| crystal | symmetry | case | theory | migration energy barrier [eV] |
|---|---|---|---|---|
| strontium orthogermanate (Sr2GeO4) | Pnma | Sr vacancy hopping, ion charge: 2, path: the easiest | ML-r2SCAN on a learned potential's paths | 1.01 |
| Ca2Al3Ge | Pmm2 | Ge vacancy hopping, path: the easiest | ML-r2SCAN on a learned potential's paths | 1.32 |
| Y2Au4In3 | P-3m1 | migration of the Au interstitial, path: the easiest | ML-r2SCAN on a learned potential's paths | 0.34 |
| Sc2Ir5Ge | Pbam | Ir migration by the vacancy mechanism, path: the easiest | ML-r2SCAN on a learned potential's paths | 2.37 |